Estimates, from a fitted model

# ML-estimated Debye temperature Θ_D [kelvins]; ML-estimated coefficient of thermal conductivity [W/(m K)]
LuZn₂ = 270, 26.8
CaIrB₃ = 483, 16.9
Si2Mo5S = 413, 14.8
SrIn4 = 163, 16.7
SiCrIn₂O₄ = 343, 2.78
Y₂Ni₃Au₅ = 232, 24.5
monoclinic Rb₂La₂P₃ [No. 14] = 211, 1.16
Gd2Te3Bi2O3 = 191, 1.33
TePt3 = 169, 12.0
LaNi₂B₂N = 460, 27.5
ZrScNbVPt = 266, 8.3
Eu₁₀Nb₆Sb₁₃ = 186, 1.57
PS2 [Pa-3] = 202, 3.47
LuNi₂Al₂C = 342, 20.7
Hg3As1.99Te0.01 = 128, 1.35
BaPdAs = 216, 11.0
TeGeO₃ = 299, 2.75
Ce₂Pt₃B = 194, 8.3
Rb7Re3Cl19 = 158, 0.81
Y₂N₃ = 482, 5.8
TbMn = 225, 4.97
Mn₂.₄Au₁.₆ = 268, 34.5
LaMgOP = 405, 4.05
tetragonal Al₁.₉₃₅Si₀.₂₁₅Ir₅B₂ [No. 127] = 339, 17.0
AuBi = 123, 29.0
Ba2Pr3Mn3P7O15 = 372, 2.02
LaPt₀.₂₉Al₁.₇₁ = 309, 13.9
Mg₃Al₂Ge₃O₁₂ = 665, 4.30
SiCu = 431, 46.2
Li₃Zn₂NbO₆ = 505, 1.63
EuCuOTe = 205, 2.14
PrTe₂S = 191, 24.3